Calculated results with some random noise added

[approximate DFT (r2SCAN)] bixbyite Y2O3, hafnium–vacancy pair moving on the yttrium sublattice, q = -2: migration barrier in all three dimensions = 3.36 eV
[approximate hybrid DFT (HSE06)] SiGe (F-43m), O migration by the interstitial mechanism, ordered zinc-blende, charge 0 (remark: The final single points moved r2SCAN's barrier by -0.16 eV, so it depends on the k-points, or on which electronic state a run finds): migration barrier in all three dimensions = 2.16 eV
[approximate hybrid DFT (HSE06)] fluorite-type CaF2, interstitial boron diffusion, q = -1, unpaired electrons: 2: migration barrier in all three dimensions = 0.84 eV
[approximate hybrid DFT (HSE06)] ZnTe, interstitial vanadium diffusion, q = +2, unpaired electrons: 3 (remark: The search reached its limit of time before it had tried every likely hop, so a lower path is likelier than usual): migration barrier in all three dimensions = 1.06 eV
[approximate DFT (r2SCAN)] hexagonal La2O3, interstitial silver diffusion, q = +1: E_mig within the (0 0 1) plane = 0.93 eV
[approximate DFT (r2SCAN)] monoclinic HfO2, interstitial carbon diffusion, q = +4: migration energy (Em) parallel to [0 0 1] = 0.64 eV
[approximate DFT (r2SCAN)] ZnSe, gallium–vacancy pair moving on the zinc sublattice, q = -1: migration barrier in all three dimensions = 1.54 eV
[approximate DFT (r2SCAN)] fluorite-type CoSi2, indium–vacancy pair moving on the cobalt sublattice: migration barrier in all three dimensions = 3.43 eV
[approximate hybrid DFT (HSE06)] ordered crystalline InGaZnO4, interstitial tin diffusion, q = +4 (remark: In r2SCAN a form with the displaced host atom further from the guest, or the host further rearranged, lies up to 0.9 eV below the lowest compact form): migration energy (Em) parallel to [0 1 0] = 1.86 eV
[approximate DFT (r2SCAN)] GaN, interstitial titanium diffusion, q = +2, unpaired electrons: 2 (remark: If the spin changes on the way, to 0 unpaired electrons, the barrier in r2SCAN could be as low as 1.26 eV; If the spin changes on the way, to 0 unpaired electrons, the barrier in HSE06 could be as low as 1.52 eV): E_mig within the (0 0 1) plane = 1.97 eV
[approximate DFT (r2SCAN)] 3C-SiC, oxygen–vacancy pair moving on the silicon sublattice, q = -2, unpaired electrons: 2 (remark: If the spin changes on the way, to 0 unpaired electrons, the barrier in r2SCAN could be as low as 6.79 eV; If the spin changes on the way, to 0 unpaired electrons, the barrier in HSE06 could be as low as 6.85 eV; In r2SCAN, in the smaller cell, this record's own spin lies at only 7.41 eV at the highest saddle of the path with 0 unpaired electrons): migration barrier in all three dimensions = 7.91 eV
[approximate DFT (r2SCAN)] ZnO, interstitial calcium diffusion, q = +2 (remark: In r2SCAN a form with the displaced host atom further from the guest, or the host further rearranged, lies up to 0.3 eV below the lowest compact form): E_mig within the (0 0 1) plane = 0.1 eV